formula  symmetry  case  functional  remark  result
trigonal GaPO4  P3_121  substitutional C impurity at the O site (C_{O})  ML-HSE06  further charges may be stable  trap level Et − Ev (0/-1) 4.58 eV
Sc3Ti6SiAgC8  Immm  neutral Ag vacancy, Ag-rich  ML-r2SCAN  -  formation energy 0.37 eV
cubic Ra4Ca2Ta3Fe3O18  Fm-3m  -  ML-r2SCAN  -  predicted electronic band gap 1.52 eV
monoclinic Zn2F5  C2/c  -  ML-r²SCAN+U  -  predicted electronic band gap 0.04 eV
ScW on top of ZrO2  -  -  ML-r2SCAN  a learned potential made the glass; this method failed a lab check  effective work function 3.59 eV
BeWO4  P-43m  -  ML-r²SCAN+U+rVV10  -  εs 7.1
PtGe2 on SiGe(110)  -  -  ML-r²SCAN with HSE06 band edges  this method failed a lab check  Ec − EF at the interface 0.88 eV
Sc5Si3 on Si(110), with segregated La  -  -  ML-r²SCAN with HSE06 band edges  this method failed a lab check  Ec − EF at the interface 0.24 eV